MnCu4Al (space group Cmmm); ML-r²SCAN; absorptive part of the interband relative permittivity at 3 eV: 12
Ni₄Si₃In (space group R3̄m, #166); ML-r²SCAN; absorptive part of the interband relative permittivity at 3 eV: 12
CoNi₂Sb (space group I4̄m2, #119); ML-r²SCAN; absorptive part of the interband relative permittivity at 3 eV: 10
La₂Fe₃₉Cu₂SbRh₁₄ (space group P4mm, #99); ML-r²SCAN; absorptive part of the interband relative permittivity at 3 eV: 17
ZnPd₈Sc₃ (space group R3m, #160); ML-r²SCAN; absorptive part of the interband relative permittivity at 3 eV: 13
Rh₃Ru₃Ta₂ (space group Pmmm, #47); ML-r²SCAN; absorptive part of the interband relative permittivity at 3 eV: 32
RuIrSi5 (space group P4/mmm); ML-r²SCAN; absorptive part of the interband relative permittivity at 3 eV: 12
GaMg₅Ba₆ (space group Cmmm, #65); ML-r²SCAN; absorptive part of the interband relative permittivity at 3 eV: 5.2
GaFe₅Ag₄ (space group P4/mmm, #123); ML-r²SCAN; absorptive part of the interband relative permittivity at 3 eV: 10
Ga₁₆In₃TaHf₄ (space group P3̄m1, #164); ML-r²SCAN; absorptive part of the interband relative permittivity at 3 eV: 23
Pt₂VB₂ (space group P4/mbm, #127); ML-r²SCAN; absorptive part of the interband relative permittivity at 3 eV: 17
ScCa₆S₈ (space group Fm3̄m, #225); ML-r2SCAN+rVV10; absorptive part of the interband relative permittivity at 3 eV: 0.32